Estimated by a model fitted to DFT

According to ML-predicted HSE06, a F_i interstitial beside Zn substituting for Cd in zinc-blende CdTe [F-43m] (remark: shallow levels aren't counted) has a +1/0 thermodynamic level (from VBM) of 0.22 eV.

According to ML-HSE06, a Cu interstitial beside Si at a Hf site in ferroelectric orthorhombic HfO2 (remark: shallow levels aren't counted) has a ε(+1/-1) − E_V of 4.58 eV.